These calculated values have been blurred a little, so none is exact.

The table lists the approximate HSE06 metastable Ec − ε(4-/3-) for Sr on Hf's site next to Sr on Hf's site in HfO2 (Pca21) as 3.88 eV.
The approximate HSE06 prediction for the metastable Ec − ε(3+/4+) of carbon incorporated on the oxygen sublattice adjacent to lanthanum incorporated on the hafnium sublattice in HfO₂ (Pca2₁) is about 4.0 eV.
Note that the approximate HSE06 metastable Ec − ε(2-/-) for tin incorporated on the silicon sublattice in beta-Si₃N₄ (P6₃/m) is 2.4 eV.
Based on approximate HSE06, the metastable donor ionization energy (0/+) for tin incorporated on the gallium sublattice adjacent to a native oxygen interstitial in monoclinic Ga₂O₃ (remark: Sn_Ga–O_i(+1) is lower with its parts further apart) is estimated at 1.1 eV.
